Approximate values from a learned model for materials that may not exist (not first-principles results).

Crystal	Space group	Functional	Result
Ta6MoMn5 intermetallic	No. 65	ML-r2SCAN	unscreened plasma frequency 4.6 eV
zinc zirconium arsenide (ZnZr2As2)	No. 127	ML-r2SCAN	unscreened plasma frequency 2.5 eV
MgIn5Fe9Pd4	P4/mmm	ML-r2SCAN	unscreened plasma frequency 4.7 eV
Nd5Ge3Si	P63/mcm	ML-r2SCAN	unscreened plasma frequency 2.0 eV
ZnAg3	I4/mmm	ML-r2SCAN	unscreened plasma frequency 8.7 eV
PtRuIrO6	P-31c	ML-r2SCAN	unscreened plasma frequency 2.0 eV
Ge2Mn3Si4W12	No. 113	ML-r2SCAN	unscreened plasma frequency 2.4 eV
SrPdIr intermetallic	No. 74	ML-r2SCAN	unscreened plasma frequency 3.9 eV
Ni2In2Sn	P-3m1	ML-r2SCAN	unscreened plasma frequency 5.2 eV
LaCu5Au7 intermetallic	No. 44	ML-r2SCAN	unscreened plasma frequency 4.5 eV
SbSc4Te3	No. 194	ML-r2SCAN	unscreened plasma frequency ωp from the r²SCAN functional 2.9 eV
niobium telluride (Nb2Te)	No. 11	ML-r2SCAN	unscreened plasma frequency 2.2 eV
Cu8Ge4Mn18Sc3Sn6	No. 191	ML-r2SCAN	unscreened plasma frequency 2.1 eV
NbCrRuZn	F-43m	ML-r2SCAN	unscreened plasma frequency 0.8 eV
Y4Mg29Al7Ga7Ag3Pt14	R3m	ML-r2SCAN	unscreened plasma frequency 3.3 eV
barium magnesium palladium antimonide (BaMgPdSb2)	No. 44	ML-r2SCAN	unscreened plasma frequency 2.7 eV